Estimates from a network trained on simulations for known or invented materials (not simulated directly):

## Au(111) contact to SiGe(110)
ML-r2SCAN+rVV10 with HSE06 band edges results
remark: this method failed a lab check
ΦBn: 0.82 eV

## YGe(010) contact to CrN(100)
ML-r2SCAN+rVV10 with HSE06 band edges results
remark: this method failed a lab check
ΦBn: 0.41 eV